Surrogate-model predictions

LaCd (100) grown on HoTl (100) by ML-predicted r²SCAN+rVV10 => work of separation 2.48 J/m²
P-3m1 BaMg2As2(0001) on Pnma Bi2S3(100) by ML-predicted r²SCAN+rVV10 => work of separation 0.49 J/m²
LaPt$_{2}$ (111) grown on Bi$_{2}$Te$_{2}$Se (0001) by ML-predicted r²SCAN+rVV10 (remark: this method failed a lab check: work of separation) => work of separation 1.42 J/m²
LiAlSi (100) grown on InGaAs$_{2}$ (001) [zincblende (100)] by ML-predicted r²SCAN+rVV10 => work of separation 2.62 J/m²
SrZn$_{2}$P$_{2}$ (0001) grown on KI (100) by ML-predicted r²SCAN+rVV10 => work of separation 0.36 J/m²
VC (110)–La (111) interface by ML-predicted r²SCAN+rVV10 (remark: this method has passed no lab check, and failed one on pairs that react) => work of separation 3.84 J/m²
P63mc GaN(0001)B on 6H SiC(0001)B by ML-predicted r²SCAN+rVV10 => work of separation 4.42 J/m²
Nb (110) grown on Cu$_{2}$GeTe$_{3}$ (101) by ML-predicted r²SCAN+rVV10 => work of separation 2.69 J/m²